Machine-learning estimates, not calculations

ML-r²SCAN+rVV10 gives a hexagonal Ti$_{2}$InN(0001)/tetragonal Sn(101) junction an ideal work of separation of 3.4 J/m^2.
ML-r²SCAN+rVV10 gives a hexagonal TaSi$_{2}$(10-10)/tetragonal MoO$_{2}$(100) junction an ideal work of separation of 2.3 J/m^2.
ML-r²SCAN+rVV10 predicts that a tetragonal PdHg(101)/wurtzite-stannite Cu$_{2}$MgSiSe$_{4}$(010) junction (remark: this method failed a lab check: work of separation) has an ideal work of separation of 0.8 J/m^2.
ML-r²SCAN+rVV10 predicts that Fm-3m CdF2(111) on P-3m1 BaMg2P2(0001) has an ideal work of separation of 1 J/m^2.